Estimates for ideal, clean interfaces

Calculations on orthorhombic Cu3Al(100) deposited on cubic YRh2(110) with ML-r²SCAN+rVV10 yield a work of separation of 3.17 J/m².